compound, method, remark, density [g/cm³]
amorphous 33.8Ta2O5·52.9SiO2·13.2Al2O3, ML-r2SCAN+rVV10, a learned potential made the glass, 4.93
a-Zn19Se20S61, ML-r2SCAN+rVV10, a learned potential made the glass, 3.03
amorphous Se56Ge44 oxide, ML-r2SCAN+rVV10, a learned potential made the glass, 4.09
amorphous S55Y41B4 oxide, ML-r2SCAN+rVV10, a learned potential made the glass, 3.75
amorphous 61.9In2O3·16.9ZnO·7.6Ga2O3·13.6WO3, ML-r2SCAN+rVV10, a learned potential made the glass, 6.74
Co54Zr14P32 metallic glass, ML-r2SCAN, a learned potential made the glass, 7.23
amorphous B57Ge24Si12Zn7 oxide, ML-r2SCAN+rVV10, a learned potential made the glass, 2.61
amorphous P87Sc13 oxide, ML-r2SCAN+rVV10, a learned potential made the glass, 2.63
amorphous Si87W11Al2 oxynitride with 49% N, ML-r2SCAN+rVV10, a learned potential made the glass, 3.49
amorphous 76ZnO·24GeO2, ML-r2SCAN+rVV10, a learned potential made the glass, 5.21
amorphous 75.8HfO2·16.1La2O3·8.1Al2O3, ML-r2SCAN+rVV10, a learned potential made the glass, 7.88
amorphous 38.4SnO2·32.6SiO2·16.3In2O3·12.8MgO, ML-r2SCAN+rVV10, a learned potential made the glass, 5.20
amorphous 52TiO2·48HfO2, ML-r2SCAN+rVV10, a learned potential made the glass, 6.74
a-Si0.45Al0.37Y0.18O1.432N0.195, ML-r2SCAN+rVV10, a learned potential made the glass, 3.26
amorphous Al25Sb10S29Te36, ML-r2SCAN+rVV10, a learned potential made the glass, 4.24
amorphous Ir48Ca27Si25 oxide, ML-r2SCAN+rVV10, a learned potential made the glass, 5.76
amorphous Fe74Ga13C6Si7, ML-r2SCAN, a learned potential made the glass, 7.37
amorphous 80.2SnO2·16.2Lu2O3·3.6Al2O3, ML-r2SCAN+rVV10, a learned potential made the glass, 7.18
a-Si0.29Ca0.25Pb0.25La0.21O0.683N0.475, ML-r2SCAN+rVV10, a learned potential made the glass, 5.30
amorphous Fe83B13Ti4, ML-r2SCAN, a learned potential made the glass, 7.32
a-Sn11Ge21As68, ML-r2SCAN+rVV10, a learned potential made the glass, 5.21
a-Hf0.62La0.38O0.672N0.758, ML-r2SCAN+rVV10, a learned potential made the glass, 8.32
amorphous 78.6SnO2·15.6In2O3·5.8WO3, ML-r2SCAN+rVV10, a learned potential made the glass, 6.70
amorphous Ag62Mg19Sn14Ti5 oxide, ML-r2SCAN+rVV10, a learned potential made the glass, 6.53